Estimates, from a fitted model

# ML-estimated optical refractive index; ML-estimated average atomic volume [Å³]; ML-estimated incompressibility [gigapascals]; ML-estimated bandgap [eV]
CK2S3 is 1.81, 26.3, 15.2, 3.56
Al2CaGe2O8 is 1.64, 13.59, 86, 5.79
Cs3ZnBr2.5I2.5 is 1.74, 43.0, 10.4, 4.86
Ba2Br2NiO2 is 1.97, 22.1, 44.2, 2.69
Be3Yb2Si6O18 is 1.62, 11.61, 140, 4.47
Na2MgH12S2O14 is 1.47, 9.56, 31.7, 7.15
CuH4Pb2Br0.8Cl1.2O4 is 1.93, 14.87, 31.9, 2.63
MgO3Os is 2.87, 10.35, 191, 0.13
Cs2Sn0.99Ga0.01I5.97 is 2.08, 44.3, 10.4, 1.26
Bi4Se3Cl6 is 2.75, 27.6, 27.5, 1.69
La9Lu3GeS20 is 2.66, 23.5, 73, 2.35
BrLuSe is 2.27, 29.3, 27.1, 3.17
Ba2CrO6Zn is 2.30, 13.89, 107, 1.74
Lu0.52Ce0.48VO4 is 2.00, 13.75, 133, 2.35
K3HoIr2O7 is 2.14, 15.09, 85, 0.61
AgIK4O6 is 1.78, 16.67, 47.4, 2.42
RbAlSe2 is 2.00, 30.7, 19.1, 3.53
Br2FeH4S2 is 1.96, 16.76, 18.3, 2.93
FeGe2KO6 is 1.81, 13.60, 76, 2.76
K3LiFeCl6 (R-3c) is 1.61, 24.9, 22.6, 3.26
BaBi4O7S4 is 2.62, 18.65, 49.0, 1.97
AgH3HfS is 2.64, 12.13, 68, 2.43
CdH2S2 is 2.00, 18.09, 18.7, 3.64
OP2Si2 is 2.58, 18.23, 45.9, 2.50
Ba2S8Si2Ti is 2.28, 24.8, 35.1, 2.26
BiCClMgO4 is 1.91, 14.37, 56, 3.83
Hg0.94Pb0.06O is 2.53, 16.28, 57, 2.23
CrI is 2.70, 27.7, 23.5, 1.79
C2CrLiO6 is 1.82, 9.38, 79, 3.62
AgBeGaO5Si is 1.80, 10.80, 140, 4.15
H6K2Ti is 1.79, 12.62, 27.0, 3.71
K2LiS4Ta is 1.99, 26.5, 17.8, 3.21